Crystal & Space group & Theory & Result \\
\hline
Co(0001)/HfN(110) & - & ML-r2SCAN+rVV10 & spacing 2.17 Å \\
Tb2Zn2In & P4/mbm, tetragonal & ML-DFT-r2SCAN & reflectance (dip in reflectance) 46.6 % \\
Cs2KLiO2 & Ibam, orthorhombic & ML-r2SCAN with spin–orbit coupling & conduction spin splitting coefficient α 0.0000 eV Å \\
SrOAuGe2 & I-4m2, tetragonal & ML-DFT-r2SCAN & elastic constant (C66) 27.4 GPa \\